Output of a DFT surrogate for real and hypothetical materials (not simulated directly)

ML-r2SCAN with HSE06 band edges predicts that the point defect C_N in zinc blende aluminum nitride (remark: further charges may be stable) has a (0/+1) donor level above the valence band of 1.03 eV. ML-HSE predicts that the point defect F_S in strontium trisulfide [P-421m] (remark: further charges may be stable) has a (0/+1) donor level above the valence band of 0.47 eV. ML-r2SCAN with HSE06 band edges predicts that the point defect N_Sb in LaSb3O9 [Cmcm] (remark: further charges may be stable) has a (0/+1) donor level above the valence band of 1.12 eV. ML-HSE gives the point defect Ge_B in boron phosphide [F-43m] (remark: further charges may be stable) a (0/+1) donor level above the valence band of 1.92 eV. ML-DD-RSH-CAM predicts that Al on Ca's site in CaAl4Te7 [Pmn21] (remark: further charges may be stable) has a (0/+1) donor level above the valence band of 1.37 eV. ML-r2SCAN with HSE06 band edges gives the point defect Zr_Y in Cs3Y(PO4)2 [P21] (remark: further charges may be stable) a (0/+1) donor level above the valence band of 5.23 eV. ML-r2SCAN with HSE06 band edges gives N on Ge's site in ZnGeN2 [Pna21] (remark: further charges may be stable) a (0/+1) donor level above the valence band of 1.80 eV. ML-HSE predicts that the point defect F_O in Sr2ZnPdO5 [Cmc21] (remark: further charges may be stable) has a (0/+1) donor level above the valence band of 1.18 eV.